Approximate values from a learned model (not calculations):

We ran ML-r2SCAN meta-GGA on a neutral Pd vacancy in LaPd2 (P6/mmm) (Pd-rich) and found that its formation energy is 1.18 eV.
We ran ML-r2SCAN meta-GGA on a neutral N vacancy defect in monoclinic Y$_{3}$Sc$_{3}$Nb$_{2}$Cr$_{2}$N$_{12}$ (C2/m) (in the nitrogen-rich limit) and found that its formation energy is 0.04 eV.
We ran ML-r2SCAN meta-GGA on the hafnium oxide/largely disordered BaLa interface (remark: a learned potential made the glass; this method failed a lab check) and found that its effective work function is 3.26 eV.
When La2NiO5 (P21/m) is calculated with ML-r2SCAN+U, the formation energy is -2.65 eV/atom.
When the (100) surface of orthorhombic CaAl$_{2}$O$_{4}$ (P2$_{1}$2$_{1}$2$_{1}$) is calculated with ML-RPBE, the adsorption energy of CO by RPBE is -0.57 eV.
When monoclinic Zr$_{4}$In$_{2}$AgTe$_{2}$ (Pm) is calculated with ML-HSE06 hybrid DFT, the estimated band gap is 0.00 eV.
We ran ML-r2SCAN+rVV10 on the (211) surface of cubic La$_{3}$Pd$_{3}$Mg$_{4}$ (I$\bar{4}$3d) and found that its surface energy is 1.10 J/m2.
When amorphous La$_{0.5}$Zr$_{0.45}$Ta$_{0.05}$O$_{1.775}$ is calculated with ML-r2SCAN with HSE06's shift (remark: a learned potential made the glass; this method failed a lab check), the estimated Tauc gap is 5.16 eV.
We ran ML-r2SCAN+rVV10 on the (010) surface of orthorhombic CuGa$_{2}$PSe$_{2}$ (Imm2) and found that its ionization energy is 4.84 eV.
We ran ML-r2SCAN+rVV10 on a neutral Tl vacancy in Cs3TlAs2 (Ibam) (Tl-rich) and found that its formation energy is 1.70 eV.
When LaMgSi3 (I4mm) is calculated with ML-r2SCAN meta-GGA, the plasma frequency is 5.38 eV.
We ran ML-r2SCAN meta-GGA on the (20$\bar{2}$1) surface of hexagonal TaRh$_{3}$ (P6$_{3}$/mmc) and found that its surface energy is 2.78 J/m2.